Estimates from a network trained on simulations for known or invented materials (not calculations):

W2Pd9Ga (P4/mmm) / ML-DFT (r2SCAN) / shear modulus: 81 GPa
CoMnPt2O7 (P-1) / ML-r2SCAN+U / shear modulus: 93 GPa
W (Pm-3n), dilute Ba solute / ML-DFT (r2SCAN) / impurity solution energy relative to its pure element: 7.35 eV
CaZn4B4Pd2 (P2_12_12) / ML-r2SCAN, quasi-harmonic to first order / average linear CTE at 300 K (r2SCAN): 11.5 ppm/K